# Output of a DFT surrogate

Calculations on the In0.625Al0.375As0.3125P0.6875/Al0.25Ga0.75As0.5Sb0.5 heterojunction, strained to GaAs (001) with ML-HSE06 + SOC (remark: this method failed a lab check) yield a hole barrier from the first layer into the second of -0.92 eV.
Calculations on the AlAsSb (93.75% Sb)/InGaSb (18.75% In) heterojunction, strained to Al0.875Ga0.125Sb (001) with ML-HSE06 + SOC (remark: this method failed a lab check) yield a hole barrier from the first layer into the second of -0.51 eV.
Calculations on Al0.125Ga0.875As/In0.625Al0.375P on GaAs(001) with ML-HSE06 + SOC (remark: this method failed a lab check) yield a hole barrier from the first layer into the second of 0.55 eV.
Calculations on In0.5Ga0.5As/InAs on InP(001) with ML-HSE06 + SOC (remark: this method failed a lab check) yield a hole barrier from the first layer into the second of -0.14 eV.
Calculations on the In0.4375Ga0.5625As0.75P0.25/In0.375Ga0.625As0.375Sb0.625 heterojunction, strained to GaAs (001) with ML-HSE06 + SOC (remark: this method failed a lab check) yield a hole barrier from the first layer into the second of -0.91 eV.
With ML-HSE06 + SOC, we obtain for InAs0.375P0.625/In0.625Al0.375As0.4375P0.5625 on InP(001) (remark: this method failed a lab check) a hole barrier from the first layer into the second of 0.18 eV.
With ML-HSE06 + SOC, we obtain for the InGaP (50% In)/AlAsP (6.25% P) heterojunction, strained to In0.28Al0.72As (001) (remark: this method failed a lab check) a hole barrier from the first layer into the second of 0.12 eV.
Calculations on the In0.1875Al0.5Ga0.3125As/AlP heterojunction, strained to GaAs (001) with ML-HSE06 + SOC (remark: this method failed a lab check) yield a hole barrier from the first layer into the second of 0.71 eV.
Calculations on the Si/InAlP (37.5% In) heterojunction, strained to Ge (110) with ML-HSE06 + SOC (remark: this method failed a lab check) yield a hole barrier from the first layer into the second of 0.66 eV.
With ML-HSE06 + SOC, we obtain for the CdSe/AlSb heterojunction, strained to In0.875Ga0.125As (001) (remark: this method failed a lab check) a hole barrier from the first layer into the second of -1.23 eV.
Calculations on the In0.6875Ga0.3125As0.4375P0.5625/GaAsSb (93.75% Sb) heterojunction, strained to InP (001) with ML-HSE06 + SOC (remark: this method failed a lab check) yield a hole barrier from the first layer into the second of -0.97 eV.
Calculations on the AlSb/InGaAs (50% In) heterojunction, strained to GaAs0.5625Sb0.4375 (110) with ML-HSE06 + SOC (remark: this method failed a lab check) yield a hole barrier from the first layer into the second of 0.55 eV.